ML estimates for possibly hypothetical materials (not simulated directly):

At the ML-r2SCAN level, a (0001)-oriented rhombohedral Ba3Si2Se6 surface [R-3c] shows a surface energy per unit area of 0.34 J/m².